Machine-learning estimates, not calculations

Q: What does estimated HSE06 give for interstitial Cu beside substitutional Au on the Si sublattice in silicon?
A: The binding energy (positive if they attract) (Au_Si(-1) + Cu_i(0) → Au_Si–Cu_i(-1)) is 1.16 eV.

Q: What does ML-estimated HSE06 give for a Ga_Mo substitution next to oxygen in place of one sulfur atom in bulk 2H-MoS2?
A: The binding energy of the 0 complex is 0.31 eV.

Task: estimate the ML-predicted HSE06 result for a pair made of interstitial vanadium and a Mn atom occupying a Hf lattice site in monoclinic hafnium oxide.
Answer: binding energy for (Mn_Hf-vanadium_i) (q = 0) from Mn_Hf (q = -2) + vanadium_i (q = +2) (positive = bound) 2.17 eV

Task: estimate the estimated HSE06 result for a Nb_Zr substitution beside a Mg_Zr substitution in monoclinic ZrO2.
Answer: binding energy (positive if they attract) (Mg_Zr(-2) + Nb_Zr(+1) → Mg_Zr–Nb_Zr(-1)) 0.55 eV

Task: estimate the surrogate HSE06 result for a nearest-neighbor pair of an In_Si substitution and substitutional Hf on the Si sublattice in β-Si3N4.
Answer: binding energy (positive if they attract) (Hf_Si(0) + In_Si(0) → Hf_Si–In_Si(0)) 0.08 eV

Q: What does ML-HSE06 give for a nearest-neighbor pair of a Na atom at an interstitial site and an As atom occupying an O site in Hf0.5Zr0.5O2 in hafnia's polar orthorhombic form, with Hf and Zr in alternate (001) planes?
A: The energy gain upon As_O(+1) + Na_i(+1) → As_O–Na_i(+2) is 0.16 eV.

Q: What does surrogate HSE06 give for the Nb_Al substitutional defect in the first coordination shell of substitutional Mn on the Al site in wurtzite AlN?
A: The binding energy for Mn_Al(-1) + Nb_Al(-1) → Mn_Al–Nb_Al(-2) is 0.23 eV.

Task: estimate the estimated DFT-HSE06 result for an Y dopant on a Ti site adjacent to vanadium in an interstitial position in anatase (titanium(IV) oxide).
Answer: association energy for neutral pair from neutral constituents (positive means attraction) 2.72 eV